Estimates, from a fitted model

Table. ML-estimated formation enthalpy per atom [eV atom⁻¹].
AlSeF -2.2
Sm7O12 (samarium oxide) -3.7
Eu21Al40 intermetallic -0.44
YFe intermetallic -0.05
Rb2KLuCl6 -2.5
Sb0.5Bi0.5SeI -0.32
ZrSn3 intermetallic -0.45
Na2OsPt4Pb -0.19
ErMoPt4 intermetallic -0.71
AgCl6LaRb2 -2.1
TiBr3.4I0.6 -1.2
zinc metagermanate -1.9
EuSi3 (europium silicide) -0.44
GdCoO2.3744S0.5936 -2.5
TiCo4 intermetallic -0.22
Rb4HgBr6 (rubidium mercury bromide) -1.6
Nd2BaO14S2Te2 -2.3
As0.1Si0.9 -0.06
Sr5C2N6 -0.9
Ge0.9Sn0.1O2 -1.9
Ge2Ru -0.27
P2MgO6 -2.7
TiTeI3 -0.73
diniobium carbide -0.60